{"compound": "MnN4H8Cl2", "space_group": "C2/m", "method": "ML-r²SCAN+rVV10 shifted to the HSE06 gap", "energy at which direct absorption first reaches 10 per micrometre [eV]": 6.59}
{"compound": "monoclinic CaO6PbTiZr", "space_group": "P21, #4", "method": "ML-r²SCAN shifted to the HSE06 gap + spin-orbit coupling", "energy at which direct absorption first reaches 10 per micrometre [eV]": 4.19}
{"compound": "tetragonal BiGdLa2O16V4", "space_group": "I-4, #82", "method": "ML-r²SCAN shifted to the HSE06 gap", "energy at which direct absorption first reaches 10 per micrometre [eV]": 4.67}
{"compound": "tetragonal ClHK2", "space_group": "P4/nmm, #129", "method": "ML-r²SCAN shifted to the HSE06 gap + spin-orbit coupling", "energy at which direct absorption first reaches 10 per micrometre [eV]": 5.41}
{"compound": "trigonal NiO7Pb2Rb2Si", "space_group": "P-3m1, #164", "method": "ML-r²SCAN shifted to the HSE06 gap", "energy at which direct absorption first reaches 10 per micrometre [eV]": 3.19}
{"compound": "monoclinic Cs3CuF6", "space_group": "C2/m, #12", "method": "ML-r²SCAN shifted to the HSE06 gap", "energy at which direct absorption first reaches 10 per micrometre [eV]": 4.44}
{"compound": "tetragonal Bi2Cr2ILi8O14Pr", "space_group": "P4/mmm, #123", "method": "ML-r²SCAN shifted to the HSE06 gap", "energy at which direct absorption first reaches 10 per micrometre [eV]": 3.23}
{"compound": "CsRb4Cl5", "space_group": "Immm", "method": "ML-r²SCAN+rVV10 shifted to the HSE06 gap", "energy at which direct absorption first reaches 10 per micrometre [eV]": 7.08}
{"compound": "trigonal F6MgNaTl", "space_group": "P312, #149", "method": "ML-r²SCAN shifted to the HSE06 gap", "energy at which direct absorption first reaches 10 per micrometre [eV]": 6.03}
{"compound": "rhombohedral Ag2Cl6RbSb", "space_group": "R3, #146", "method": "ML-r²SCAN+rVV10 shifted to the HSE06 gap", "energy at which direct absorption first reaches 10 per micrometre [eV]": 4.09}
{"compound": "monoclinic C4H10CdBr4F6N2", "space_group": "C2/c, #15", "method": "ML-r²SCAN+rVV10 shifted to the HSE06 gap", "energy at which direct absorption first reaches 10 per micrometre [eV]": 4.98}
{"compound": "cubic Br6Cs2KLa", "space_group": "Fm-3m, #225", "method": "ML-r²SCAN+rVV10 shifted to the HSE06 gap", "energy at which direct absorption first reaches 10 per micrometre [eV]": 5.92}
{"compound": "monoclinic Ca2O28S8Si", "space_group": "P21/c, #14", "method": "ML-r²SCAN shifted to the HSE06 gap", "energy at which direct absorption first reaches 10 per micrometre [eV]": 8.97}
{"compound": "monoclinic CeF7K3", "space_group": "Cm, #8", "method": "ML-r²SCAN shifted to the HSE06 gap", "energy at which direct absorption first reaches 10 per micrometre [eV]": 5.54}
{"compound": "hexagonal O13P3Sr5", "space_group": "P63/m, #176", "method": "ML-r²SCAN+U shifted to the HSE06 gap", "energy at which direct absorption first reaches 10 per micrometre [eV]": 5.85}
{"compound": "orthorhombic BrCaNd3O4Se2", "space_group": "Amm2, #38", "method": "ML-r²SCAN shifted to the HSE06 gap", "energy at which direct absorption first reaches 10 per micrometre [eV]": 3.40}
{"compound": "monoclinic Cl2FRbSn", "space_group": "P21/m, #11", "method": "ML-r²SCAN+rVV10 shifted to the HSE06 gap", "energy at which direct absorption first reaches 10 per micrometre [eV]": 4.35}
{"compound": "Y3ZrO6", "space_group": "R-3", "method": "ML-r²SCAN shifted to the HSE06 gap", "energy at which direct absorption first reaches 10 per micrometre [eV]": 1.20}
{"compound": "triclinic C4H6Cl2N2OCd", "space_group": "P-1, #2", "method": "ML-r²SCAN+rVV10 shifted to the HSE06 gap", "energy at which direct absorption first reaches 10 per micrometre [eV]": 5.28}
{"compound": "orthorhombic BaS4Sc2", "space_group": "Pnma, #62", "method": "ML-r²SCAN shifted to the HSE06 gap", "energy at which direct absorption first reaches 10 per micrometre [eV]": 3.44}
{"compound": "trigonal BLa2O6Rb3", "space_group": "P-3m1, #164", "method": "ML-r²SCAN shifted to the HSE06 gap", "energy at which direct absorption first reaches 10 per micrometre [eV]": 5.67}
{"compound": "triclinic B2C6Cl3F3O3", "space_group": "P-1, #2", "method": "ML-r²SCAN+rVV10 shifted to the HSE06 gap", "energy at which direct absorption first reaches 10 per micrometre [eV]": 5.57}
{"compound": "monoclinic Au2Bi2NpO11Sc", "space_group": "P21, #4", "method": "ML-r²SCAN shifted to the HSE06 gap", "energy at which direct absorption first reaches 10 per micrometre [eV]": 2.74}
{"compound": "WP4O12", "space_group": "C2/m", "method": "ML-r²SCAN+U shifted to the HSE06 gap", "energy at which direct absorption first reaches 10 per micrometre [eV]": 4.95}